Machine-learning estimates, not calculations

According to ML-estimated r2SCAN+rVV10, a film of ScPt₃(100) on BaHfN₂(001) (remark: this method failed a lab check: work of separation) has a work per unit area to separate the interface into two free surfaces of 2.1 J m-2. At the ML-estimated r2SCAN+rVV10 level, a film of FePd(101) on AlB2-type YSi₂(112̄0) shows a work per unit area to separate the interface into two free surfaces of 2.7 J m-2.